Machine-learning estimates, not calculations

monoclinic HfO2 (space group P21/c), interstitial Cu immediately neighbouring the Ti-on-Hf substitution / surrogate HSE06 / binding energy (positive if they attract) (between neutral defects) 2.06 eV
InGaZnO4 (space group P2/m), nearest-neighbour configuration of Zr on the In sublattice and K at an interstitial site, an ordered alloy / estimated HSE06 / pair binding energy (Zr_In(+1) + K_i(+1) → Zr_In–K_i(+2)) -0.24 eV
4H-SiC, Cl_C-F_C pair / surrogate HSE06 / binding energy of the complex formed via Cl_C(+1) + F_C(+1) → Cl_C–F_C(+2) 1.2 eV
SiGe, ordered as zinc blende (the real alloy is random), Sb on the Si sublattice next to S on the Si sublattice / estimated HSE06 / binding energy (positive if they attract) (S_Si(+1) + Sb_Si(+1) → S_Si–Sb_Si(+2)) -0.15 eV
zinc-blende GaP (space group F-43m), single Ba atom replacing Ga adjacent to a single S atom replacing P / ML-predicted HSE06 / binding energy for Ba_Ga(0) + S_P(+1) → Ba_Ga–S_P(+1) 0.49 eV
alpha-SnO, extra, interstitial Li atom beside interstitial Cl / surrogate HSE06 / charge-conserving binding energy for Cl_i(+1) + Li_i(+1) → Cl_i–Li_i(+2) 0.13 eV
h-BN (space group P63/mmc), nearest-neighbour configuration of one Al atom in place of a host B atom and one Li atom in an interstitial position / estimated HSE06 / binding energy in the neutral charge state 1.7 eV
zinc-blende GaAs, 1NN complex of the Be_i defect with the C-on-Ga substitution / ML-predicted HSE06 / complex binding energy for total charge +3 -0.12 eV
wurtzite ZnO (space group P63mc), one Nb atom in place of a host Zn atom and the Cu-on-Zn substitution side by side / ML-HSE06 / neutral complex dissociation energy 0.6 eV
silicon, Ag on Si's site next to Sn on Si's site / estimated HSE06 / binding energy when E_F lies at the valence band's top 0.34 eV
zinc-blende InP (space group F-43m), Cl on P's site next to Nb on In's site / surrogate HSE06 / binding energy (positive if they attract) (between neutral defects) 0.72 eV
2H-MoS2 (space group P63/mmc), nearest-neighbour pair of Si on the Mo sublattice and substitutional Y on the Mo site / estimated HSE06 / binding energy (positive if they attract) (Si_Mo(-1) + Y_Mo(-2) → Si_Mo–Y_Mo(-3)) -0.08 eV
hexagonal GaN, As at a N site paired with interstitial F / ML-estimated HSE06 / pair binding energy (As_N(+1) + F_i(+1) → As_N–F_i(+2)) 1.42 eV
CuAu-I ordered InGaAs2 (space group P-4m2), 1NN complex of interstitial Fe with a single Re atom replacing In, an ordered alloy / ML-estimated HSE06 / binding energy (positive if they attract) (Re_In(+1) + Fe_i(+1) → Re_In–Fe_i(+2)) 0.08 eV
wurtzite AlN, nearest-neighbour pair of one Zn atom in place of a host Al atom and the Cl interstitial / ML-HSE06 / association energy for Zn_Al(-1) + Cl_i(+1) → Zn_Al–Cl_i(0) 1.14 eV
θ-Al2O3, nearest-neighbor pair of a Na_i interstitial and C substituting for Al / ML-HSE06 / binding energy of the -1 complex 2.3 eV
germanium, first-neighbour pair formed by interstitial Cr and the Ga_Ge substitutional defect / surrogate HSE06 / binding energy of the pair in charge state +1 0.81 eV
monoclinic ZrO2, S_O-H_i pair / surrogate HSE06 / binding energy of the complex formed via S_O(0) + H_i(+1) → S_O–H_i(+1) 0.31 eV
Hf0.5Zr0.5O2 in hafnia's polar orthorhombic form, with Hf and Zr in alternate (001) planes, N_O-Na_i complex / surrogate HSE06 / complex binding energy with E_F at the host's own trapped hole's level -0.6 eV
bixbyite In2O3, Ba_In-Hf_In complex / ML-predicted HSE06 / binding energy associated with Ba_In(-1) + Hf_In(+1) → Ba_In–Hf_In(0) 0.54 eV
zinc-blende CdTe, nearest-neighbor pair of sodium replacing a cadmium atom and an iron atom occupying a cadmium site / ML-HSE06 / fixed-charge binding energy (q = 0) 0.34 eV
cubic Y2O3 (space group Ia-3), nearest-neighbor pair of an extra, interstitial Fe atom and a Sb_Y substitution / ML-HSE06 / pair binding energy for a Fermi level at the conduction band's bottom 0.8 eV
A-type La2O3, Ca_La-H_i pair / estimated HSE06 / fixed-charge binding energy (q = -2) -0.05 eV
zinc-blende ZnSe (space group F-43m), Cl at a site normally held by Se next to one Fe atom in place of a host Zn atom / ML-predicted HSE06 / association energy for Cl_Se(+1) + Fe_Zn(0) → Cl_Se–Fe_Zn(+1) 0.24 eV